Surrogate-model predictions

Task: estimate the estimated HSE06 result for the nearest-neighbour configuration of an extra O atom between lattice sites and B at a site normally held by Al in corundum (Al2O3).
Answer: binding energy for E_F pinned at mid-gap 0.95 eV

Task: estimate the surrogate HSE06 result for the K_Hf-Na_Hf complex in monoclinic HfO2 (P21/c).
Answer: binding energy with the Fermi level at mid-gap -1.24 eV

Task: estimate the surrogate HSE06 result for a single Mg atom replacing Si as a nearest neighbour of an interstitial Si atom in α-quartz SiO2.
Answer: binding energy of the complex formed via Mg_Si(0) + Si_i(+2) → Mg_Si–Si_i(+2) 4.5 eV

Task: estimate the estimated HSE06 result for the Ag_Si-O_i pair in diamond cubic Si (Fd-3m).
Answer: complex binding energy with E_F at the valence band's top 0.64 eV

Q: What does ML-predicted HSE06 give for the Nb_Zr substitutional defect with substitutional Ba on the Zr site as its nearest neighbour in monoclinic ZrO2 (P21/c)?
A: The binding energy (positive if they attract) (Ba_Zr(-2) + Nb_Zr(0) → Ba_Zr–Nb_Zr(-2)) is 0.2 eV.

Task: estimate the ML-predicted HSE06 result for one Bi atom in place of a host C atom next to one Ta atom in place of a host C atom in 4H-SiC (P63mc).
Answer: binding energy with pair and constituents neutral 1.09 eV